Neural-network predictions for possibly hypothetical materials

[ML-r²SCAN with HSE06 band edges] Bi2GeO5 (space group Cmc21), O vacancy, in the growth that favours it most (remark: further charges may be stable): formation energy (EF = Eg/2) = 0.23 eV
[ML-DFT (r2SCAN)] NaBiSiS₄ (space group P3), (112̄0) surface plane, from the bulk band edges: ionization potential = 6.33 eV
[ML-DFT (r2SCAN)] DyZr₃N₂ (space group P3̄m1): heat of formation = -1.30 eV atom⁻¹
[ML-DFT (LDA)] ThRu₂B₂ (space group Fddd): B0 = 222 GPa
[ML-r²SCAN+rVV10] triclinic HfZrO₄(101) [baddeleyite (-101)] covered by hexagonal MnSb(101̄0) (remark: this method failed a lab check): work of separation (WoS) = 0.65 J m⁻²
[ML-r²SCAN+rVV10] single-layer GeS/Mg(0001) interface: unrelaxed work of adhesion = 0.69 J m⁻²
[ML-r²SCAN+rVV10 with HSE06 band edges] Li2InIrS4 (space group R-3m), Li vacancy, in the growth that favours it most (remark: further charges may be stable): formation energy (EF = Eg/2) = -0.09 eV
[ML-DFT (r2SCAN)] Na/InAs(001) contact: interfacial energy = -0.92 J m⁻²
[ML-r²SCAN with hybrid band edges] a-HfGeO₄ on a GaN substrate (remark: a learned potential made the glass; this method failed a lab check): conduction-band edge of HfGeO₄ above that of GaN = 1.60 eV
[ML-DFT (r2SCAN)] Li₂CuAs (space group P6₃/mmc): B0 = 57 GPa
[ML-DFT (r2SCAN)] Y3V2ZnGaO12 (space group R-3): B0 = 167 GPa
[ML-r²SCAN with hybrid band edges] a-Sc₀.₇Si₀.₃O₁.₆₅ on a single-layer WSe₂ substrate (remark: a learned potential made the glass; this method failed a lab check): conduction-band edge of Sc₀.₇Si₀.₃O₁.₆₅ above that of WSe₂ = 1.90 eV
[ML-r²SCAN+rVV10 with HSE06 band edges] Pm-3m TiIr3(100) on Fm-3m NaI(100) (remark: this method failed a lab check): Schottky barrier to the conduction band = 1.59 eV
[ML-r²SCAN+U] GdCu₃Al₄O₁₂ (space group Im3̄) (remark: without LO-TO splitting): highest Γ-point phonon frequency = 723 1/cm
[ML-r²SCAN with hybrid band edges] a-Hf₀.₇Al₀.₃O₁.₈₅ on an AlGaAs₂ substrate (remark: a learned potential made the glass; this method failed a lab check): conduction-band edge of Hf₀.₇Al₀.₃O₁.₈₅ above that of AlGaAs₂ = 1.47 eV
[ML-DFT (r2SCAN)] Ni₅Pd₂C (space group P4/mmm), (201) surface plane: vacuum work function = 4.90 eV